# Approximate values from a learned model for real and hypothetical materials (not calculations)

| Crystal | Symmetry | Theory | Bulk modulus of elasticity [GPa] |
|---|---|---|---|
| Ba₂RuO₂Se₂ | P-1 | ML-r2SCAN | 53 |
| AgMn₂AlSe₄ | P1 | ML-r²SCAN+rVV10 | 54 |